Machine-learning estimates, not calculations

formula & space group & system & theory & remark & result \\
\hline
beta-gallium oxide & - & S-on-O substitution next to Be at an interstitial site & ML-HSE06 & - & binding energy (positive if they attract) (S_O(+4) + Be_i(+2) → S_O–Be_i(+6)) -1.84 eV \\
zircon-type hafnium silicate & - & Cd-on-Si substitution next to a Ti-on-Hf substitution & ML-predicted HSE06 & shallow levels aren't counted & transition level above valence band (+2/+1) 0.03 eV \\
cubic gallium phosphide & - & vacant Ga site next to Cl at an interstitial site & ML-predicted HSE06 & - & binding energy (positive if they attract) (v_Ga(-1) + Cl_i(+1) → v_Ga–Cl_i(0)) 2.21 eV \\
ceria (CeO2) & - & Be-on-Ce substitution next to a Re-on-Ce substitution & surrogate HSE06 & shallow levels aren't counted & transition level above valence band (-2/-3) 3.41 eV \\
monoclinic hafnium oxide & P2_1/c & I-on-O substitution next to an Y-on-Hf substitution & surrogate HSE06 & shallow levels aren't counted & transition level above valence band (+2/0) 1.37 eV \\
zinc-blende InP & F-43m & Cl on P's site next to N on P's site & ML-predicted HSE06 & - & binding energy (positive if they attract) (Cl_P(0) + N_P(0) → Cl_P–N_P(0)) 0.27 eV \\
cubic BAs (boron arsenide) & F-43m & B-vacancy-assisted migration of B-site Mn, zinc-blende, -3 charge state & ML-predicted HSE06 & - & migration barrier 3.71 eV \\
4H-SiC & P63mc & interstitial F next to interstitial N & estimated HSE06 & - & binding energy (positive if they attract) (Fermi level at the valence band's top) 1.58 eV \\
HfZrO4 & Pc & La on Zr's site next to P on Zr's site, an ordered alloy & surrogate HSE06 & - & binding energy (positive if they attract) (between neutral defects) 4.57 eV \\
hexagonal gallium nitride & - & Lu-on-Ga substitution next to the N self-interstitial & ML-estimated HSE06 & shallow levels aren't counted & transition level above valence band (+1/0) 1.67 eV \\
cubic AlAs (aluminum arsenide) & F-43m & Al-vacancy-assisted migration of Al-site La, zinc-blende, -3 charge state & surrogate HSE06 & - & migration barrier 2.42 eV \\
CuAu-I ordered In0.5Ga0.5As & - & arsenic divacancy, an ordered alloy & surrogate HSE06 & - & binding energy (positive if they attract) (v_As(+1) + v_As(+1) → v_As–v_As(+2)) 0.02 eV \\